C10H9Cl2NO3 (P-1, triclinic)
functional: ML-r²SCAN+rVV10
modulus of rigidity (G): 5.9 GPa

film of Ni3Pt on a-ZrO2, with 2 interfacial O atoms per nm²
functional: ML-r²SCAN
remark: a learned potential made the glass
unrelaxed W_ad: 2.29 J/m²